A fitted model's guesses for materials that may not exist (not first-principles results).

When nickel rhodium phosphide (Ni2RhP) in I-4 is calculated with ML-r²SCAN, the density is 9.0 g/cm³.

We ran ML-r²SCAN on thallium bismuth tungsten oxide (TlBiWO6) in P312 and found that its density is 9.0 g/cm³.

We ran ML-r2SCAN+SOC on lutetium bismuth oxide (LuBi3O6) in R-3 and found that its valence spin splitting coefficient α is 0.000 eV Å.

We ran ML-r²SCAN on intermetallic Nb7Au in I4/mmm and found that its hydrostatic bulk modulus is 185 GPa.

We ran ML-r²SCAN on TlAl(BO3)2 in R-3 and found that its distance to the next valence band is 0.04 eV.

When intermetallic HfNi2Zn3 in P6/mmm is calculated with ML-r²SCAN, the interband ε2 (1.5 eV) is 16.

We ran ML-r²SCAN on titanium ruthenium cobalt antimonide (TiRuCoSb) in I-4m2 and found that its predicted band gap with spin-orbit coupling is 0.0 eV.

When calcium magnesium telluride (CaMg4Te5) in I4/mmm is calculated with ML-r2SCAN+rVV10 shifted to the HSE06 gap, the refractive index at 589 nm is 3.0.

When C20H12MnN2O4 in P1 is calculated with ML-r2SCAN+SOC, the conduction spin splitting is 0 meV.

We ran ML-r2SCAN+U on Mn(SO3)2 in P2_1/c and found that its vibrational free energy (200 K) is 80 meV/atom.

When Ga10H6As8 in C2/m is calculated with ML-r2SCAN+SOC, the valence spin splitting is 0.0 meV.

We ran ML-r²SCAN on intermetallic Zr4CdMg in P4/mmm and found that its Debye temperature is 275 K.

We ran ML-r²SCAN on Tb2V2Co2Sn2Mo2C3 in Pmmn and found that its cohesive energy is 5.7 eV/atom.

When MgCdAs4O12 in P2_1/c is calculated with ML-r2SCAN+U and HSE06, the ionic permittivity is 5.

We ran ML-r²SCAN on intermetallic NiIrHf2 in P4/mmm and found that its absorption of a small sphere in water (400 to 700 nm) is 18 μm²/μm³.

When NiAg14Se10S in R-3m is calculated with ML-r²SCAN, the interband ε2 (5 eV) is 6.8.